Approximate values: calculated results with some random noise added.

The approximate r2SCAN number for the energy relative to the main interface site (in place of As, in the interior of In0.5Ga0.5As) of N replacing As or P at the interface of In<sub>0.5</sub>Ga<sub>0.5</sub>As grown on InP(001) (impurity sheet density 1.43×10¹⁴ cm⁻²) is about 0.15 eV.
For a system consisting of MgS0.625Se0.25Te0.125/Hg0.0625Mg0.9375Se on InP(110), the approximate HSE06 + spin-orbit coupling hole barrier from the first layer into the second is 0.23 eV.
Question: For Ca on Al's site next to Ge on Al's site in α-Al2O3 (R-3c) (remark: some electrons of Ca_Al–Ge_Al(-3) may be the host's own), what is the transition level above valence band (-2/-3) in approximate PBE0? Answer: about 8.19 eV.
In approximate PBE0, the binding energy (positive if they attract) (Mg_Ga(0) + Mg_Ga(0) → Mg_Ga–Mg_Ga(0)) associated with the complex formed by a Mg substitutional on Ga and a Mg substitutional on Ga in β-gallium(III) oxide (C2/m) is -0.2 eV.
Approximate r²SCAN with HSE06 band edges predicts the electron barrier for Ru2Si on Si(111), with segregated C (remark: this method failed its lab check) to be 0.5 eV.
Applied to the B-doped a-Ti<sub>0.50</sub>(Si,Ge)0.50/Si<sub>0.5</sub>Ge<sub>0.5</sub> contact (sample 3, dopant on Ge site 3 in plane 3, with 2 Ge and 2 Si neighbors), approximate r²SCAN (VASP, unrelaxed, k points: 4) gives the shift of the electron barrier as 0.5 eV.
At the approximate HSE06 (VASP, unrelaxed, k points: 4) level, the segregation energy from the bulk for the B_Si defect coordinated to 3 Co and 2 Si at site 3 in plane 1 of Si/a-Co<sub>0.50</sub>Si<sub>0.50</sub> junction sample 4 is -0.42 eV.
With exchange and correlation described by approximate r2SCAN, the shift of the band offsets (Si0.5Ge0.5 less Si) for Pb replacing Ge or Si at the interface between Si<sub>0.5</sub>Ge<sub>0.5</sub> and the Si(110) substrate (impurity sheet density 0.6×10¹⁴ cm⁻²) (remark: the alloy is an ordered stand-in) is about 0.01 eV.
The approximate r²SCAN+rVV10 with HSE06 band edges hole barrier for tetragonal TeO<sub>2</sub>(110) contacted by tetragonal MoSi<sub>2</sub>(110) (remark: this method failed a lab check: a barrier's change between two metals on one substrate) is 1.65 eV.
